Surrogate-model predictions

estimated HSE06 run on monoclinic ZrO2 [P21/c], As_Zr substitutional defect as a nearest neighbour of one Zr atom in an interstitial position finished: binding energy associated with As_Zr(-1) + Zr_i(+2) → As_Zr–Zr_i(+1) = 2.4 eV
estimated HSE06 run on m-HfO2, Ca_Hf-N_i pair finished: binding energy with the Fermi level at the conduction band's bottom = -0.92 eV
ML-predicted HSE06 run on C [Fd-3m], O in place of one C atom next to an extra, interstitial Li atom finished: charge-conserving binding energy for O_C(+1) + Li_i(+1) → O_C–Li_i(+2) = 0.23 eV
ML-predicted HSE06 run on bixbyite In2O3 [Ia-3], one Fe atom in place of a host In atom and substitutional As on the In site side by side finished: binding energy of the complex formed via As_In(+2) + Fe_In(0) → As_In–Fe_In(+2) = 0.17 eV
surrogate HSE06 run on theta-Al2O3, Lu on Al's site next to Si on Al's site finished: binding energy (positive if they attract) (Fermi level at the valence band's top) = -0.13 eV
ML-estimated HSE06 run on alpha-quartz SiO2 [P3221], vacancy left by a missing O atom directly beside the Sn_Si substitutional defect finished: binding energy of the -1 complex = 1.89 eV
estimated HSE06 run on c-Si, Mg on Si's site next to N on Si's site finished: fixed-charge binding energy (q = +1) = 2.08 eV
ML-predicted HSE06 run on InGaZnO4 [P2/m], Na on Ga's site next to Sr on In's site, an ordered alloy finished: binding energy (positive if they attract) (Na_Ga(-1) + Sr_In(-1) → Na_Ga–Sr_In(-2)) = -0.15 eV